compound & symmetry & method & electron band mass [m_0] \\
\hline
GdCuOTe & No. 129 & ML-DFT (r2SCAN) & 1.68 \\
ordered Cs$_{0.5}$Rb$_{1.5}$Se & No. 19 & ML-DFT (r2SCAN) & 0.31 \\
Na$_{3}$DyV$_{2}$O$_{8}$ & No. 65 & ML-DFT (r2SCAN) & 2.55 \\
Rb$_{2}$Ge$_{2}$Te$_{6}$Pb$_{3}$ & No. 2 & ML-r2SCAN+rVV10 & 0.46 \\